Estimates from a network trained on simulations.

Calculations on H$_{14}$C$_{18}$SN$_3$Cl (space group I222, #23) with ML-HSE06 hybrid DFT yield a predicted bandgap energy of 3.37 eV.

With ML-PBE0, we obtain for CoTlO$_3$ (space group R3c, #161) a predicted bandgap energy of 2.28 eV.

Calculations on BaAgO$_2$ (space group P4/mmm, #123) with ML-HSE06 hybrid DFT yield a predicted bandgap energy of 0.00 eV.

Calculations on K$_2$V$_2$O$_7$·2H$_2$O (space group P2$_1$, #4) with ML-HSE06 hybrid DFT yield a predicted bandgap energy of 4.43 eV.

With ML-HSE06 hybrid DFT, we obtain for BaCaZnP2 (space group Cmc21) a predicted bandgap energy of 1.04 eV.

Calculations on LiSrPrTeO6 (space group Cm) with ML-HSE06 hybrid DFT (remark: 4f levels left out) yield a predicted bandgap energy of 5.25 eV.

Calculations on Ba$_2$SrAs$_2$S$_6$ (space group Cc, #9) with an ML model of an optimally tuned hybrid with spin-orbit coupling yield a predicted bandgap energy of 3.62 eV.

Calculations on Na3Ca2TeSe2F13 (space group P2/c) with ML-HSE06 hybrid DFT yield a predicted bandgap energy of 4.50 eV.

Calculations on Y$_2$TeS$_2$ (space group P$\bar{3}$m1, #164) with ML-GW (G0W0@r2SCAN) yield a predicted bandgap energy of 2.90 eV.

With ML-HSE06 hybrid DFT, we obtain for K$_3$Rb$_3$ScFeO$_6$ (space group C2, #5) a predicted bandgap energy of 3.55 eV.

Calculations on LiSi$_2$N$_3$ (space group I4/m, #87) with ML-HSE06 hybrid DFT yield a predicted bandgap energy of 5.67 eV.

With ML-HSE06 hybrid DFT, we obtain for KTl2CrF6 (space group Fm-3m) a predicted bandgap energy of 4.90 eV.

With ML-DD-r2SCANH, we obtain for NaTmO$_2$ (space group R$\bar{3}$m, #166) (remark: 4f levels left out) a predicted bandgap energy of 7.51 eV.

With ML-HSE06 hybrid DFT, we obtain for NaCaF$_6$ (space group P$\bar{1}$, #2) a predicted bandgap energy of 3.19 eV.

With ML-HSE06 hybrid DFT, we obtain for K$_5$Na$_3$Li$_2$Te$_2$Se$_3$O$_{20}$ (space group I$\bar{4}$, #82) a predicted bandgap energy of 4.77 eV.

With ML-HSE06 hybrid DFT, we obtain for Fr$_2$VTeS$_2$ (space group Pnnm, #58) a predicted bandgap energy of 1.98 eV.